However they are worded, all statements below give machine-learned estimates of the named method's results, not calculations or measurements. Some random noise has been added.

For the complex binding energy (sum of the two neutral formation energies minus that of the neutral pair) of SiGe containing H occupying one Ge site and the Zr-on-Ge substitution as nearest neighbours, ML-estimated HSE06 yields 2.4 eV.
Q: What is the ML-estimated HSE06 complex binding energy (sum of the two neutral formation energies minus that of the neutral pair) for a single Ru atom replacing Si and In on the Si sublattice side by side in SiGe, ordered as zinc blende (the real alloy is random)? A: 0.41 eV.
Going by ML-estimated HSE06, the binding energy (drop in energy from two distant neutral defects to one neutral pair) for a single B atom replacing Si next to an extra S atom between lattice sites in SiGe, ordered as zinc blende (the real alloy is random) should be 0.8 eV.
The ML-estimated HSE06 number for the interstitial binding energy (relative to the existing neutral cluster and a distant neutral interstitial, positive if bound) of an extra Cl atom between lattice sites bound to a dopant-vacancy complex of composition Ga4V in Si is 5.67 eV.
Evaluating the defect binding energy (pair and separate parts all uncharged, positive means bound) for the nearest-neighbour pair of one Hf atom in an interstitial position and a substitutional Ru atom in germanium with ML-estimated HSE06 gives 1.89 eV.
According to ML-estimated HSE06, the sequential binding energy (energy with which the preformed neutral cluster holds one further neutral interstitial) for the H_i defect added to a vacancy whose nearest neighbours include four Mg in Ge equals about 2.62 eV.
For a single Ag interstitial next to a single Ni interstitial in SiGe (remark: all defects neutral), the ML-estimated HSE06 defect-defect binding energy is 0.71 eV.
Density functional theory with ML-estimated HSE06 puts the defect-defect binding energy for Ge (Fd-3m) containing the Mg-on-Ge substitution and O on the Ge sublattice as nearest neighbours (remark: all defects neutral) at 2.8 eV.
According to ML-estimated HSE06, the pairwise binding energy for substitutional Y on the Ge site paired with Se at a site normally held by Ge at nearest-neighbour distance in SiGe, ordered as zinc blende (the real alloy is random) (remark: all defects neutral) equals 1.5 eV.
At the ML-estimated HSE06 level, the pair binding strength (energy by which the neutral pair lies below its separate neutral constituents) for a complex of an extra Al atom between lattice sites and an extra Hf atom between lattice sites at nearest-neighbour separation in Si (Fd-3m) is 1.10 eV.
If you need the defect-pair binding energy (all species neutral, positive for attraction) for the nearest-neighbour configuration of Pt at a site normally held by Si and a substitutional Mn atom in silicon, ML-estimated HSE06 gives about 0.9 eV.
Within ML-estimated HSE06, the incremental binding energy (separate cluster and interstitial minus the combined complex, all neutral) for a vacancy whose nearest neighbours include one N in germanium with the Na_i defect attached comes to 2.50 eV.
[ML-estimated HSE06] The full dissociation energy (cost of separating the cluster into a vacancy and individual dopants, all neutral) for a vacancy with one Al and three C on neighbouring lattice sites in germanium is 0.79 eV.
For the association energy (energy released on pairing, with all species neutral) of the Au-on-Ge substitution paired with one Au atom in place of a host Ge atom at nearest-neighbour distance in SiGe (F-43m), ML-estimated HSE06 yields 0.2 eV.
Based on ML-estimated HSE06, the pair binding energy for a defect pair in SiGe (F-43m) with Au on the Ge sublattice next to a vacancy left by a missing Ge atom (remark: all defects neutral) is estimated at about 1.4 eV.
System: the defect in germanium made by adding a single N interstitial to the vacancy-dopant cluster SiV; functional: ML-estimated HSE06; interstitial trapping energy (energy before capture minus energy after, neutral charge states throughout): about 4.2 eV.
